These calculated values have been blurred a little, so none is exact

Compound & Symmetry & System & Theory & Remark & Result \\
\hline
rock-salt MgO & - & Mn_i in charge state +2, unpaired electrons: 5 & approximate HSE06 & - & hopping barrier for long-range diffusion (in all three dimensions) 0.9 eV \\
ZnSe & - & Cl_Se bound to a nearest-neighbour Se vacancy carrying total charge +1, zinc-blende & approximate HSE06 & - & energy barrier for diffusion (excluding formation) (in all three dimensions) 2.72 eV \\
zinc-blende ZnTe & - & C_i [-2] & approximate HSE06 & - & rate-limiting migration barrier (in all three dimensions) 1.42 eV \\
rock-salt TiC & - & Ag on Ti moving with a neighbouring V_Ti & approximate r2SCAN & The search reached its limit of time before it had tried every likely hop, so a lower path is likelier than usual; The C atoms round a vacancy of Ti can bond to each other in many ways, of which a search meets only some & activation energy for migration (in all three dimensions) 6.02 eV \\
SrTiO3 & I4/mcm & interstitial B in charge state +3, tetragonal & approximate r2SCAN & - & migration barrier (in all three dimensions) 1.86 eV \\
β-Ga2O3 & - & vacancy-assisted Be on Ga sites (with V_Ga) carrying total charge -4 & approximate r2SCAN & The guest and the vacancy have formal charges of one sign, so they may repel, and be kept together only by the definition & long-range migration barrier (along [0 0 1]) 2.02 eV \\
rhombohedral YOF & - & interstitial C atom with charge +4 & approximate r2SCAN & In r2SCAN a form with the displaced host atom further from the guest, or the host further rearranged, lies up to 0.2 eV below the lowest compact form; In r2SCAN the search met a form with two or more host atoms on other elements' sites, 1.8 eV under the path's top & migration energy (within the (0 0 1) plane) 1.24 eV \\
CaF2 & - & Au_i [-1], fluorite-type & approximate r2SCAN & In r2SCAN a form with the displaced host atom further from the guest, or the host further rearranged, lies up to 0.6 eV below the lowest compact form; The lowest form's or the saddle's largest moves, in the smaller cell and then in HSE06, add up to over 0.8 Å, so HSE06's value is less sure & migration barrier (within the (1 1 1) plane) 0.5 eV \\